Properties predicted by machine learning for materials that may not exist (not calculations).

When Cs vacancy in Cs2MoO4 (Fddd) (in the growth that favours it most) is calculated with ML-r2SCAN with HSE06 band edges (remark: further charges may be stable), the energy of defect formation with the Fermi level at the gap centre is 0.50 eV.
When interstitial H in Al4SnO7 (Pmn21) is calculated with an ML model of the study of a defect (r2SCAN, against HSE06's band edges) (remark: further charges may be stable), the E_form (mid-gap Fermi level, growth conditions favoring the defect) is 1.05 eV.
When O-site Cl in cubic Nb6 O19 Ra4 (No. 197) (in the growth that favours it most) is calculated with ML-r2SCAN with HSE06 band edges (remark: further charges may be stable), the energy of defect formation with the Fermi level at the gap centre is -0.73 eV.
When As-site C in tetragonal As8 Be4 Si1 (No. 88) (in the growth that favours it most) is calculated with ML-r2SCAN with HSE06 band edges (remark: further charges may be stable), the energy of defect formation with the Fermi level at the gap centre is 2.10 eV.